Learned estimates of DFT results for real and hypothetical materials (not simulated directly)

Calculations on monoclinic B2BiPrO6 [P2_1/c] (300 K) with ML-r2SCAN meta-GGA yield a lattice thermal conductivity without isotope scattering of 1.87 W m⁻¹ K⁻¹.
With ML-r2SCAN meta-GGA, we obtain for hexagonal BaZrSi3S9 [P-6c2] (300 K) a lattice thermal conductivity without isotope scattering of 1.18 W m⁻¹ K⁻¹.
With ML-r2SCAN+rVV10, we obtain for trigonal RbGaZrCl6 [P-31c] (300 K) a lattice thermal conductivity without isotope scattering of 0.41 W m⁻¹ K⁻¹.
Calculations on monoclinic Zn2Sb2BiAs3 [C2] with ML-r2SCAN meta-GGA yield a mean κ_lat at 300 K with no phonon–isotope scattering (r2SCAN phonon BTE) of 4.8 W m⁻¹ K⁻¹.
With ML-r2SCAN meta-GGA, we obtain for monoclinic Mg3TiB6Pt2O18 [P2_1] (temperature: 300) a mean κ_lat at 300 K with no phonon–isotope scattering (r2SCAN phonon BTE) of 13.0 W m⁻¹ K⁻¹.
With ML-r2SCAN+U, we obtain for TiV2O7 [Pbca] (at 300 K) a lattice thermal conductivity without isotope scattering of 1.97 W m⁻¹ K⁻¹.
With ML-r2SCAN meta-GGA, we obtain for hexagonal ScAl3N4 [P6_3mc] (temperature: 300) a mean κ_lat at 300 K with no phonon–isotope scattering (r2SCAN phonon BTE) of 81 W m⁻¹ K⁻¹.
Calculations on CaAgTaO4 [Cmcm] (at 300 K) with ML-r2SCAN meta-GGA yield a lattice thermal conductivity without isotope scattering of 2.27 W m⁻¹ K⁻¹.
With ML-r2SCAN+rVV10, we obtain for tetragonal CuBe2GaTe4 [I-42m] a mean κ_lat at 300 K with no phonon–isotope scattering (r2SCAN phonon BTE) of 22.8 W m⁻¹ K⁻¹.
Calculations on orthorhombic Ge3O4 [Pbam] (300 K) with ML-r2SCAN meta-GGA yield a lattice thermal conductivity without isotope scattering of 10.8 W m⁻¹ K⁻¹.
With ML-r2SCAN meta-GGA, we obtain for triclinic LiPr4CuSiO10 [P1] (300 K) a lattice thermal conductivity without isotope scattering of 2.89 W m⁻¹ K⁻¹.
Calculations on CsK4SnP3 [P21/c] (temperature: 300) with ML-r2SCAN+rVV10 yield a mean κ_lat at 300 K with no phonon–isotope scattering (r2SCAN phonon BTE) of 0.50 W m⁻¹ K⁻¹.